# Output of a DFT surrogate for known or invented materials

1. GaAuYCa (P4mm), (001) surface: ML-DFT (r2SCAN) work function 3.2 eV
2. Ir₃Ba₂ (R3̄m), (0001) surface: ML-r2SCAN+rVV10 work function 2.5 eV
3. marcasite nickel pernitride, (101) surface: ML-DFT (r2SCAN) work function 4.3 eV
4. Ni₄MgY₂Ge₃ (P4/nmm), (203) surface: ML-DFT (r2SCAN) work function 3.9 eV